Wherever a method is named below, the value is a machine-learned estimate of what it would give, not a calculation or measurement. Some random noise has been added.

Estimated segregation energy (best interface site versus semiconductor bulk, negative values favour pile-up) for Pd at an interstitial site at the interface that Si(111) forms with Rh (remark: an idealized interface) (ML-r²SCAN): -1.6 eV.
Applied to substitutional B on the Ge site in the interfacial region of CaSi (CrB type)/Ge(100) (remark: an idealized interface), ML-r²SCAN gives the segregation energy as -0.6 eV.
Going by ML-r²SCAN, the segregation energy per dopant atom for interstitial Cr at an interface site in the TiC (rock salt)/Si(111) stack (remark: an idealized interface) should be -2.1 eV.
The entry for substitutional Zn at the plane of contact between ScIr (relaxed from COD 1537629) and Si(111) (remark: an idealized interface) records the ML-r²SCAN interfacial dopant segregation energy as -1.7 eV.
Result for the In-on-Si substitution at the interface of Si(100) with an overlayer of HfSn (remark: an idealized interface), ML-r²SCAN level, segregation energy (final minus initial energy as the dopant leaves the semiconductor interior for the best interface site): -1.29 eV.
This section concerns the Sb_Si substitutional defect at the boundary between Si(100) and a film of PtGe (remark: an idealized interface), whose best-site segregation energy in ML-r²SCAN is -0.5 eV.
The short answer is that the ML-r²SCAN interfacial dopant segregation energy for the Hf/Ge(110) interface with one Sc atom in an interstitial position (remark: an idealized interface) is about -2.52 eV.
This section concerns interstitial Sc placed at the EuSi2-on-SiGe(100) interface (remark: an idealized interface), whose interfacial segregation energy in ML-r²SCAN is -3.1 eV.
The predicted interface segregation energy (referenced to the dopant inside the semiconductor, negative if the best interface site attracts it) for the C49-TiSi2 (C49)/SiGe(100) heterointerface hosting the Ti_i defect (remark: an idealized interface), using ML-r²SCAN, is about -2.0 eV.
Entry for Se substituting for Si at the plane of contact between Ti2Pd and SiGe(100) (remark: an idealized interface): ML-r²SCAN minimum segregation energy (interface minus semiconductor interior, at the most favourable site) = -3.1 eV.
The dopant segregation energy (best interface site relative to the semiconductor interior, negative if the interface is preferred) obtained with ML-r²SCAN for Zn on the Ge sublattice at an interface site in the CoSi2/Ge(100) stack (remark: an idealized interface) is -0.85 eV.
